Estimates from a network trained on simulations (not simulated directly):

ML-r2SCAN+rVV10 run on monoclinic BiNaCs2Br6 (P21/c, No. 14) finished: electron effective mass = 0.9 electron masses
ML-r2SCAN meta-GGA run on rhombohedral ScZn2BiO6 (R3, No. 146) finished: electron effective mass = 0.4 electron masses
ML-HSE06 with spin-orbit coupling where it matters, over all directions run on cubic AgAl5Te4S4 (F-43m, No. 216) finished: electron effective mass = 0.4 electron masses
ML-r2SCAN meta-GGA run on NbFe4Sb3O16 (P-6) finished: electron effective mass = 5 electron masses
ML-r2SCAN meta-GGA run on K2Cu2NpS4 (C2/m) finished: electron effective mass = 6 electron masses
ML-r2SCAN meta-GGA run on orthorhombic TiSrOF4 (Pbcm, No. 57) finished: electron effective mass = 6 electron masses
ML-r2SCAN+U+rVV10 run on monoclinic Pa3Lu2Br8 (C2/m, No. 12) finished: electron effective mass = 3 electron masses
ML-r2SCAN meta-GGA run on orthorhombic HfInCuSeS2 (Cmcm, No. 63) finished: electron effective mass = 0.6 electron masses